Output of a DFT surrogate for materials that may not exist.

We ran ML-r2SCAN+rVV10 with HSE06 band edges on an orthorhombic Ca2Sn (001)/cubic ZnSe (100) heterostructure and found that its valence offset (film less substrate) is 1.82 eV.
We ran ML-GGA-PBEsol on the tetragonal TiNb2Mo5 (112) surface [I4/mmm] and found that its surface energy is 3.05 J/m².
When the orthorhombic Pd5In3 (021) surface [Pmmn] is calculated with ML-r²SCAN, the surface energy is 1.17 J/m².
We ran ML-r²SCAN on tetragonal LiY5S8 [I-4] (remark: without LO-TO splitting) and found that its highest zone-center phonon frequency is 333 cm⁻¹.
We ran ML-r²SCAN on amorphous Si88Al6La6 oxide (remark: a learned potential made the glass) and found that its formation energy is -2.98 eV/atom.
We ran ML-PBEsol+U on orthorhombic Ba4TiZnO7 [Cmce] (remark: without LO-TO splitting) and found that its highest zone-center phonon frequency is 696 cm⁻¹.
We ran ML-HSE06 on hexagonal Y3MoO6(BO3) [P6_3] and found that its electronic permittivity is 3.92.
We ran ML-HSE06 + spin-orbit coupling on the GeSn (9.375% Sn)/SiGe (96.875% Ge) heterojunction grown on Si0.25Ge0.75(001) (remark: this method failed a lab check) and found that its electron barrier from the first layer into the second is 0.09 eV.
When the (10-10) surface of Y2Cr9P6 [P6/mmm] is calculated with an ML model of the study of adsorption in HSE06 (starting from r2SCAN+rVV10's structures), the adsorption energy of H by HSE06 is -1.02 eV.
When orthorhombic Zr2MoReN4 [Pmn2_1] is calculated with ML-r²SCAN, the bulk modulus is 295 GPa.
We ran ML-HSE06 on a Ga-on-Sn antisite defect in tetragonal ZnGa2SnN4 [P-42m] (remark: further charges may be stable) and found that its transition level above valence band (0/-1) is 0.11 eV.
We ran ML-r²SCAN on a dilute solid solution of copper in hexagonal Zr [P6/mmm] and found that its heat of solution from its element is 0.56 eV.
We ran ML-HSE06 + spin-orbit coupling on GaAs0.5625Sb0.4375/AlP0.3125Sb0.6875 on InP(001) (remark: this method failed a lab check) and found that its hole barrier from the first layer into the second is 0.30 eV.
We ran ML-r²SCAN on NaPtF5 [C2/c] and found that its static dielectric constant is 4.61.
When interstitial Se in MgZrAs2Se6 [Pm] is calculated with ML-HSE06 (remark: further charges may be stable), the transition level above valence band (+1/0) is 0.31 eV.
When a Cd (0001)/YTaO4 (010) (M′-fergusonite type) stack is calculated with ML-r2SCAN+rVV10 (remark: this method failed a lab check), the work of separation is 0.41 J/m².